a-B2O3–SiO2–TeO2 (30.7 mol% B2O3, 36.6 mol% SiO2, 32.7 mol% TeO2) / ML-r2SCAN+rVV10 (remark: a learned potential made the glass) / mass density: 3.20 g/cm^3
ThLaB4C2 (R-3m) / ML-DFT (PBEsol) / estimated band gap Eg: 0.00 eV
WB (Cmcm), neutral vacancy on the tungsten sublattice (V_W), W-rich / ML-DFT (r2SCAN) / defect formation energy: 0.90 eV
SnLaSbO6 (P312) / ML-DFT (r2SCAN) (remark: without LO-TO splitting) / maximum zone-center phonon frequency (no LO-TO splitting): 670 cm-1
Ni3As2Se (P-3m1) / ML-r2SCAN+D4 / shear modulus of elasticity: 30.4 GPa
Ni4B3 on α-Ga2O3(0001) / ML-r2SCAN with HSE06 band edges (remark: this method failed a lab check) / Ec − EF at the interface: 0.66 eV
a-Si0.53Al0.47ON0.51 / ML-DFT (r2SCAN) (remark: a learned potential made the glass) / form. energy: -2.29 eV per atom
monolayer SnSe2 on Td-WTe2 / ML-r2SCAN+rVV10 with HSE06 band edges (remark: this method failed a lab check) / Ec − EF at the interface: 0.21 eV